Machine-learning estimates, not calculations

- Pr2O2Te(101) (I4/mmm) deposited on SrCaSi(001) (Pnma): estimated r2SCAN+rVV10 work of interfacial separation 0.88 J/m^2
- TiSi(110) (Pnma) deposited on YGe(001) (Cmcm): estimated r2SCAN+rVV10 work of interfacial separation 1.86 J/m^2
- CuI(110) (F-43m) deposited on MgF2(110) (P4_2/mnm): estimated r2SCAN+rVV10 work of interfacial separation 0.21 J/m^2
- PbBr2(001) (Pnma) deposited on Al2Ge2O7(100) (C2/c): estimated r2SCAN+rVV10 work of interfacial separation 0.42 J/m^2
- P4/mmm NbRu(111) on R-3m RbDyS2(10-11): estimated r2SCAN+rVV10 (remark: this method failed a lab check: work of separation) work of interfacial separation 1.58 J/m^2
- Mo2GaC(0001) (P6_3/mmc) deposited on Pd7Se2(001) (P2_1/c): estimated r2SCAN+rVV10 work of interfacial separation 3.9 J/m^2
- TaP(001) (I4_1md) deposited on Pt2Si3(0001) (P6_3/mmc): estimated r2SCAN+rVV10 work of interfacial separation 4.41 J/m^2
- PrCd(111) (Pm-3m) deposited on ScCl3(0001) (R-3): estimated r2SCAN+rVV10 (remark: this method failed a lab check: work of separation) work of interfacial separation 0.47 J/m^2
- SnS2(0001) (P-3m1) deposited on MgCl2(0001) (P-3m1): estimated r2SCAN+rVV10 work of interfacial separation 0.22 J/m^2
- BaSnF6(01-12) (R-3) deposited on BeSiN2(010) (Pna2_1): estimated r2SCAN+rVV10 work of interfacial separation 1.74 J/m^2
- Ru(10-10) (P6_3/mmc) deposited on PdTe(10-11) (P6_3/mmc): estimated r2SCAN+rVV10 work of interfacial separation 2.87 J/m^2
- CaMg2As2(0001) (P-3m1) deposited on MoS2(0001) (R3m): estimated r2SCAN+rVV10 work of interfacial separation 0.5 J/m^2
- Nb4AlC3(0001) (P6_3/mmc) deposited on BaF2(111) (Fm-3m): estimated r2SCAN+rVV10 (remark: this method failed a lab check: work of separation) work of interfacial separation 0.77 J/m^2
- Hf5Al3N(10-11) (P6_3/mcm) deposited on CuAl2(211) (I4/mcm): estimated r2SCAN+rVV10 work of interfacial separation 3.14 J/m^2
- ScPt3(100) (Pm-3m) deposited on Ca2ZnN2(001) (I4/mmm): estimated r2SCAN+rVV10 (remark: this method failed a lab check: work of separation) work of interfacial separation 1.67 J/m^2
- Mo5Si3(110) (I4/mcm) deposited on SrPd5(0001) (P6/mmm): estimated r2SCAN+rVV10 work of interfacial separation 4.16 J/m^2